Wherever a method is named below, the value is a machine-learned estimate of what it would give, not a calculation or measurement. Some random noise has been added.

For the binding energy of the complex (neutral defects, positive = bound) of As on Si's site next to Ba on Si's site in zinc-blende SiGe (F-43m, an ordered alloy), ML-predicted HSE06 hybrid DFT yields about 1.5 eV.
When an interstitial Ni atom trapped by a vacancy decorated with one Ge on adjacent substitutional sites in diamond cubic Si is treated with ML-predicted HSE06 hybrid DFT, the sequential binding energy (energy with which the preformed neutral cluster holds one further neutral interstitial) is 3.7 eV.
Within the ML-predicted HSE06 hybrid DFT approximation, the binding energy (positive if they attract) (between neutral defects) for a pair made of a substitutional H impurity at the Si site and a substitutional Ru impurity at the Ge site (H(Si)–Ru(Ge)) in zincblende SiGe (chemically ordered alloy) takes the value 1.7 eV.
Our ML-predicted HSE06 hybrid DFT estimate of the E$_b$ (neutral defects, positive = bound) for Br on O's site next to Na on Mg's site in MgO (Fm-3m) is 5.6 eV.
Estimated work of separation after relaxation for a film of Sb(0001) on TiSi2(001) (C54 structure) with 5.1e14 S atoms per square centimetre at the interface (remark: not checked against measurements) (ML-predicted r2SCAN meta-GGA): 0.2 J m⁻².
